# Machine-learning estimates for materials that may not exist

Nb4Fe8Ni8Pd in P4/mmm / ML-r²SCAN / lowest plasmon: 14 eV
TaRhCa2Se6 in R3, H(i) center / ML-HSE (remark: further charges may be stable) / transition level below conduction band (+1/0): 0.2 eV
RbClO4 in F-43m / ML-r²SCAN / largest harvesting figure: 0.1 GPa
TiVF6 in Fm-3m, (110) surface / ML-r²SCAN+U / estimated gap at face: 0.7 eV